These calculated values have been blurred a little, so none is exact.

Property: E_bind for neutral defects (positive means attraction); system: N on O's site next to a vacancy of O in Cu2O (Pn-3m); approximate HSE06 value: -0.01 eV.
Note on interstitial vanadium diffusion in zinc-blende BN (+2 charge state, unpaired electrons: 3) (remark: If the spin changes on the way, to 1 unpaired electrons, the barrier in r2SCAN could be as low as 1.42 eV; If the spin changes on the way, to 1 unpaired electrons, the barrier in HSE06 could be as low as 1.44 eV): migration barrier for 3D diffusion with approximate HSE06 is 1.5 eV.
Result for interstitial Sb (Sb_i) diffusion in tetragonal SnO (+1 charge state), approximate HSE06 level, migration energy in the (0 0 1) plane: about 0.43 eV.
Turning to the cubic ScNiBi(110)/monoclinic As2Se3(010) interface, the approximate r2SCAN+rVV10 with HSE06 band edges ΔE_v (ScNiBi relative to As2Se3) amounts to about 1.20 eV.
The value we adopt for the approximate r²SCAN minimum segregation energy of Zr solute in Ir at 750 K is about -1.3 eV.
Going by approximate r²SCAN, the migration barrier height along [0 1 0] for interstitial P (P_i) diffusion in β-Ga2O3 (+5 charge state) (remark: In r2SCAN a form with the displaced host atom further from the guest, or the host further rearranged, lies up to 0.2 eV below the lowest compact form) should be 2.45 eV.
Question: For a Σ17(530) molybdenum grain boundary with the atoms at its large-volume site and its small-volume site removed, what is the per-defect segregation energy in approximate r²SCAN? Answer: about -1.90 eV.
